ML estimates for known or invented materials.

[ML-r2SCAN] Ir3Os on amorphous ZrO2 (remark: a learned potential made the glass; this method failed a lab check): effective work function (EWF) = 4.74 eV